Surrogate-model predictions

Task: estimate the ML-r2SCAN result for the Si interstitial [0] in Hf0.5Zr0.5O2 in hafnia's polar orthorhombic form, with Hf and Zr in alternate (001) planes.
Answer: migration barrier 1.29 eV

Task: estimate the ML-HSE06 result for the Li interstitial paired with one Cr atom in an interstitial position at nearest-neighbour distance in hexagonal La2O3.
Answer: reaction energy gain for Cr_i(-1) + Li_i(0) → Cr_i–Li_i(-1) 0.51 eV

Task: estimate the ML-predicted HSE06 result for Sn occupying one Al site in the first coordination shell of Na occupying one Al site in sapphire (Al2O3).
Answer: binding energy at E_F = the conduction band's bottom -0.49 eV

Task: estimate the surrogate HSE06 result for B at an interstitial site paired with the Sn_B substitutional defect at nearest-neighbour distance in bulk hexagonal BN.
Answer: binding energy at E_F = mid-gap 1.5 eV

Q: What does estimated r2SCAN give for B migration by the interstitial mechanism in Y2O3 [Ia-3] (bixbyite, charge +3)?
A: The energy barrier for diffusion (excluding formation) is 2.04 eV.

Task: estimate the estimated HSE06 result for the nearest-neighbour configuration of a single Ge vacancy and one Al atom in place of a host Si atom in SiGe, ordered as zinc blende (the real alloy is random).
Answer: binding energy (positive if they attract) (Al_Si(-1) + v_Ge(-1) → Al_Si–v_Ge(-2)) 0.49 eV

Task: estimate the ML-estimated HSE06 result for Ta on Si's site next to Ti on C's site in 4H-SiC.
Answer: binding energy in the neutral charge state 0.79 eV

Q: What does ML-predicted r2SCAN give for vacancy-mediated Re diffusion in Pt [Fm-3m] (fcc, on Pt's site, paired with a vacancy of Pt)?
A: The migration barrier is 1.7 eV.

Q: What does ML-predicted HSE06 give for one Al atom in place of a host B atom paired with substitutional Al on the B site at nearest-neighbour distance in c-BAs?
A: The Fermi-level-dependent binding energy at the conduction band's bottom is -0.14 eV.

Q: What does ML-HSE06 give for Fe at an interstitial site as a nearest neighbour of interstitial Mn in orthorhombic Si2N2O?
A: The binding energy for Fe_i(0) + Mn_i(-1) → Fe_i–Mn_i(-1) is 0.88 eV.

Q: What does ML-HSE06 give for Al on C's site next to Pd on C's site in cubic diamond (C) (remark: shallow levels aren't counted)?
A: The transition level above valence band (-1/-2) is 4.38 eV.

Q: What does estimated HSE06 give for the first-neighbour pair formed by Na at an interstitial site and one Sc atom in place of a host Ga atom in zinc-blende GaAs?
A: The complex binding energy for total charge +1 is 0.1 eV.

Q: What does ML-HSE06 give for B on Hf's site next to Cu on Hf's site in monoclinic HfO2 [P21/c]?
A: The pair binding energy (B_Hf(-1) + Cu_Hf(-3) → B_Hf–Cu_Hf(-4)) is 0.22 eV.

Task: estimate the ML-predicted HSE06 result for Zn substituting for Ga next to a Fe interstitial in zinc-blende GaSb (remark: shallow levels aren't counted).
Answer: transition level above valence band (0/-1) 0.54 eV

Q: What does estimated r2SCAN give for the Zr_Ti–V_Ti complex in rock-salt TiC?
A: The migration enthalpy is 5.14 eV.

Task: estimate the ML-estimated HSE06 result for Mg on Ga's site next to a vacancy of Ga in wurtzite GaN.
Answer: fixed-charge binding energy (q = +1) 1.01 eV